| formula | symmetry | theory | shear modulus μ [GPa] |
|---|---|---|---|
| Na2MnAl3GaTe8 | P2_1/c | ML-r2SCAN+rVV10 | 11 |